A fitted model's guesses (not first-principles results).

compound & symmetry & theory & resistivity at 300 K [μΩ cm] \\
\hline
monoclinic W₂Sc₂C₃ & C2/m & ML-PBEsol & 34.8 \\
orthorhombic YLaGe₂ & Pmc2₁ & ML-r2SCAN & 50 \\
LaPdCo3 & I4mm & ML-PBEsol with spin–orbit coupling & 38.3 \\
cubic Cu₇Fe₃Y₂Ba₇Ge₂₆ & F-43m & ML-r2SCAN & 120 \\
FeAsSe & Immm & ML-r2SCAN & 64 \\
tetragonal CoPdMg & P4₃22 & ML-r2SCAN & 12.0 \\
Tb2NiSb2 & P63/mmc & ML-r2SCAN & 53 \\
orthorhombic La₃Si₁₅Ag₆Ir₄ & Amm2 & ML-PBEsol with spin–orbit coupling & 64 \\